Estimates from a network trained on simulations

[ML-r²SCAN] ScAl2N3 [Pnma], at 300 K: isotopically pure lattice thermal conductivity = 38 W/(m·K)
[ML-r²SCAN] ScBS3 [Cmc21, orthorhombic]: electronic contribution to the dielectric constant from r2SCAN = 6.17
[ML-r²SCAN] Mn2RuRh [P4/mmm, tetragonal]: estimated energy gap = 0.00 eV
[ML-r²SCAN] Mg4Ir3Th [Pm, monoclinic]: estimated energy gap = 0.00 eV
[ML-HSE06] stannic selenide [P-3m1, trigonal], Pt_Sn (remark: further charges may be stable): transition level ε(0/−) measured from the VBM = 1.28 eV
[ML-r²SCAN] non-crystalline Y–Pt (77 at.% Y and 23 at.% Pt) (remark: a learned potential made the glass; the modulus is about 15% above a fully relaxed glass's): modulus of elasticity = 46.5 GPa
[ML-r2SCAN+rVV10] HfSiAlON glass (25.6 at.% Hf, 9.9 at.% Si, 2.7 at.% Al, 35.2 at.% O and 26.6 at.% N) (remark: a learned potential made the glass): E_form = -2.59 eV atom⁻¹
[ML-r²SCAN] ScAlSi2Ge2O11 [P2], at 300 K: isotopically pure lattice thermal conductivity = 15.8 W/(m·K)
[ML-r2SCAN+rVV10 with HSE06 band edges] P-3m1 MgCl2(0001)/Pna21 CdP2(100) junction: valence-band offset (MgCl2 minus CdP2) = -4.33 eV
[ML-r²SCAN] VPd3 on AlGaAs2(001): interfacial energy = 0.27 J/m^2
[ML-r²SCAN] AlPSe [Pnma]: estimated energy gap = 1.35 eV
[ML-r²SCAN] non-crystalline Co–Ta–Mo–C (79 at.% Co, 12 at.% Ta, 3 at.% Mo and 6 at.% C) (remark: a learned potential made the glass): dens. = 10.36 g/cm³